ML estimates for materials that may not exist (not first-principles results):

When PrNiSn3 [Cmmm] is calculated with ML-r2SCAN meta-GGA, the ω_p is 3.58 eV. When tetragonal Mg4SnHg2Sb2Rh12 [P4/m] is calculated with ML-r2SCAN meta-GGA, the ω_p is 3.69 eV. When orthorhombic Ca6Fe5Ir [Cmmm] is calculated with ML-r2SCAN meta-GGA, the ω_p is 2.18 eV. We ran ML-r2SCAN meta-GGA on trigonal Sc3Ag4In4 [P3m1] and found that its ω_p is 3.07 eV. We ran ML-r2SCAN meta-GGA on tetragonal LaPt3Si [I4mm] and found that its ω_p is 4.01 eV. When trigonal FeAuSn2 [P-3m1] is calculated with ML-r2SCAN meta-GGA, the ω_p is 5.08 eV. When monoclinic Ni2CuSn2 [C2/m] is calculated with ML-r2SCAN meta-GGA, the ω_p is 5.45 eV. When monoclinic Mg6AgGa2 [C2/m] is calculated with ML-r2SCAN meta-GGA, the ω_p is 6.45 eV. We ran ML-r2SCAN meta-GGA on orthorhombic Lu5NiRh6 [Immm] and found that its ω_p is 3.66 eV. When Ca2MgIn8 [P4/mmm] is calculated with ML-r2SCAN meta-GGA, the ω_p is 5.93 eV. We ran ML-r2SCAN meta-GGA on MgFePtGa [F-43m] and found that its ω_p is 3.71 eV. When tetragonal CrRh6Al [P4/mmm] is calculated with ML-r2SCAN meta-GGA, the ω_p is 4.54 eV. We ran ML-r2SCAN meta-GGA on orthorhombic Zr3PdRh2ZnAl2 [Amm2] and found that its ω_p is 3.35 eV. When Ba3Zr4Sc4Ti4In [P-3m1] is calculated with ML-r2SCAN meta-GGA, the ω_p is 1.87 eV. When orthorhombic SrZn2Ga [Amm2] is calculated with ML-r2SCAN meta-GGA, the ω_p is 4.28 eV. When orthorhombic Ge5Rh6Ga [Immm] is calculated with ML-r2SCAN meta-GGA, the ω_p is 4.73 eV. We ran ML-r2SCAN meta-GGA on monoclinic Y7Hf3Ga5Cu [Cm] and found that its ω_p is 1.68 eV. When Sr4Eu4As6S20O3 [Cm] is calculated with ML-r2SCAN meta-GGA, the ω_p is 0.27 eV. When orthorhombic SrLa3Ac4O12 [Pmm2] is calculated with ML-r2SCAN+U, the ω_p is 0.78 eV. We ran ML-r2SCAN+rVV10 on monoclinic Ca6Ni3Te8Rh3 [C2/m] and found that its ω_p is 1.78 eV. We ran ML-r2SCAN meta-GGA on V2ZnGa [P4/mmm] and found that its ω_p is 3.74 eV. We ran ML-r2SCAN meta-GGA on La2Mg9In [Cmmm] and found that its ω_p is 3.06 eV. We ran ML-r2SCAN meta-GGA on Ti6InPd [P3m1] and found that its ω_p is 1.88 eV. When orthorhombic Y5AgRh5W [Amm2] is calculated with ML-r2SCAN meta-GGA, the ω_p is 2.80 eV. We ran ML-r2SCAN meta-GGA on Ba3GdAl11Zn8Cu4 [Immm] and found that its ω_p is 3.50 eV. When orthorhombic CoNiSi [Pmc2_1] is calculated with ML-r2SCAN meta-GGA, the ω_p is 2.09 eV. When tetragonal Ni3InGa2 [P4/mmm] is calculated with ML-r2SCAN meta-GGA, the ω_p is 6.36 eV. We ran ML-r2SCAN meta-GGA on trigonal Sr18MgSc2Pd6 [P-31m] and found that its ω_p is 1.65 eV. We ran ML-r2SCAN meta-GGA on monoclinic Ni2RuRh [Cm] and found that its ω_p is 4.89 eV. When Pd4Pt3Fe [C2/m] is calculated with ML-r2SCAN meta-GGA, the ω_p is 4.79 eV. When orthorhombic HfSi (hafnium monosilicide) [Pnma] is calculated with ML-r2SCAN meta-GGA, the ω_p is 2.91 eV. When monoclinic Y2MgTa2InNi4 [P2/m] is calculated with ML-r2SCAN meta-GGA, the ω_p is 2.70 eV.